ML-GW (G0W0 from r2SCAN) gives Li2W2O7 (C2/c, #15) an estimated energy gap of 6.5 eV.
ML-HSE06 predicts that (NH4)2K10NaZn6RhF28 (P1, #1) has an estimated energy gap of 4.4 eV.